Crystal	Symmetry	Case	Method	Result
SrGe4Se5	Immm, no. 71	T = 300 K	ML-r2SCAN+rVV10	isotopically pure lattice thermal conductivity 1.41 W/(m K)
IrBaO4	P-1, no. 2	T = 300 K	ML-DFT (r2SCAN)	isotopically pure lattice thermal conductivity 1.83 W/(m K)
RhSnCoCrF13	C2, no. 5	T = 300 K	ML-r2SCAN+U	isotopically pure lattice thermal conductivity 3.8 W/(m K)
K4Ge2Te5	P-1, no. 2	-	ML-DFT (r2SCAN)	mean lattice thermal conductivity with one isotope of each element at 300 K by the Boltzmann equation in r2SCAN 0.46 W/(m K)
Mn3K4Cs2F18	P-3m1, no. 164	T = 300 K	ML-r2SCAN+U	isotopically pure lattice thermal conductivity 0.62 W/(m K)
Ag2MgSiTe4	I-4	at 300 K	ML-r2SCAN+rVV10	isotopically pure lattice thermal conductivity 0.83 W/(m K)
Ga2SrAs2	P2/m, no. 10	T = 300 K	ML-DFT (r2SCAN)	isotopically pure lattice thermal conductivity 4.6 W/(m K)
Nb8Ba5KRbO26	P2/m, no. 10	-	ML-DFT (r2SCAN)	mean lattice thermal conductivity with one isotope of each element at 300 K by the Boltzmann equation in r2SCAN 2.72 W/(m K)
Zn3Rh2MoO9	P63/mmc	at 300 K	ML-DFT (r2SCAN)	isotopically pure lattice thermal conductivity 9.5 W/(m K)
K3Sm(PO4)2	Pc	at 300 K	ML-DFT (r2SCAN)	isotopically pure lattice thermal conductivity 0.97 W/(m K)
lutetium sulfide	Pnma, no. 62	T = 300 K	ML-DFT (r2SCAN)	isotopically pure lattice thermal conductivity 2.79 W/(m K)
Sr3Li4Ge2N6	Cm, no. 8	T = 300 K	ML-DFT (r2SCAN)	isotopically pure lattice thermal conductivity 2.47 W/(m K)